ML-r2SCAN with HSE06 band edges gives the interface between Nb3Au and GaN(0001) (remark: this method failed a lab check) an Ec − EF at the interface of 0.55 eV.
ML-r2SCAN+rVV10 gives Mo2O6B4 in C2/m (remark: without LO-TO splitting) a highest phonon wavenumber at q = 0 (without LO–TO splitting) of 1345 cm-1.
ML-r2SCAN+rVV10 with HSE06 band edges predicts that Ba3V2O8(0001) [R-3m] with a Sb2Te(0001) [P-3m1] overlayer (remark: this method failed a lab check) has an Ec − EF at the interface of 3.83 eV.
ML-r2SCAN+rVV10 with HSE06 band edges predicts that N substituting for Se in AlGaSr2Se5 in Cmc2_1 (remark: further charges may be stable) has a (+1/0) thermodynamic transition level above the valence band edge of 0.74 eV.
ML-r2SCAN+rVV10 gives Mo4AgLiAs2S6 in P2_12_12_1 a conduction-band effective mass of 1.18 m_e.
ML-r2SCAN+rVV10 predicts that SmCs3P2S8 in P2_1 has a conduction-band effective mass of 1.07 m_e.
ML-DFT (r2SCAN) predicts that the interface between TaNi2 and CdSe(000-1) has an areal energy density of the interface of 0.95 J m-2.
ML-PBE0 predicts that KCsSiO3 in C2/m (remark: without LO-TO splitting) has a highest phonon wavenumber at q = 0 (without LO–TO splitting) of 1042 cm-1.
ML-hybrid DFT (HSE06) predicts that a-Te-Sb-As (27 at.% Sb and 18 at.% As, balance Te) (remark: a learned potential made the glass) has an estimated band gap excluding tail states of 1.22 eV.
ML-DFT (r2SCAN) predicts that Co7ZnAl28Sm7La4 in P2_1/m (remark: 4f levels left out) has an estimated band gap of 0.00 eV.
ML-r2SCAN with HSE06 band edges gives the interface between TiAl and SiGe(001) (remark: this method failed a lab check) an Ec − EF at the interface of 0.48 eV.
ML-DFT (r2SCAN) gives Ba3RhC3N3(10-10) surface in P6_3/m (from the bulk band edges) an ionization energy of 1.83 eV.
ML-r2SCAN on a learned potential's paths predicts that Zn vacancy diffusion in Zn2BaO3 in Pna2_1 (ion charge: 2, path: the easiest) has a migration energy barrier of 1.45 eV.
ML-r2SCAN with HSE06's shift predicts that amorphous magnesium hafnium zirconium oxide (Hf/(Mg+Hf+Zr) = 0.23, Zr/(Mg+Hf+Zr) = 0.15) (remark: a learned potential made the glass; this method failed a lab check) has an estimated optical band gap (Tauc) of 5.37 eV.
ML-DFT (r2SCAN) gives InAg2Si3 in C222_1 a bare plasma frequency ωpl of 3.22 eV.
ML-r2SCAN with HSE06's shift gives a-Sb-S-Ge (37 at.% S and 17 at.% Ge, balance Sb) (remark: a learned potential made the glass; this method failed a lab check) an estimated optical band gap (Tauc) of 0.51 eV.
ML-r2SCANh gives Np2Rb2O7 in Imma (remark: without LO-TO splitting) a highest phonon wavenumber at q = 0 (without LO–TO splitting) of 794 cm-1.
ML-r2SCAN+rVV10 with HSE06 band edges gives Si substituting for Ga in Ga4HgAs4Se in R3m (under the most favorable growth conditions for the defect) (remark: further charges may be stable) a formation energy with the Fermi level at midgap of 0.26 eV.
ML-DFT (r2SCAN) predicts that ReMg2Si in P6_3/mmc has a bare plasma frequency ωpl of 4.63 eV.
ML-r2SCAN and r2SCAN+rVV10 gives KI2Br in Pnma a static dielectric constant ε0 of 8.7.
ML-hybrid DFT (HSE06) gives the (101) surface of CsReO4 in I41/a (from the bulk band edges) an ionization energy of 7.91 eV.
ML-DFT (r2SCAN) gives a neutral O-site vacancy in NbFeSr2O6 in Fm-3m (O-rich limit) a ΔEf of 4.78 eV.
ML-r2SCAN+rVV10 with HSE06 band edges predicts that MgO(100) [Fm-3m] with a TiSi2(010) [Cmcm] overlayer, fit 2 (remark: this method failed a lab check) has an Ec − EF at the interface of 2.42 eV.
ML-r2SCAN+rVV10 gives MoCaSe4 in P-6m2 a mh* of 1.02 m_e.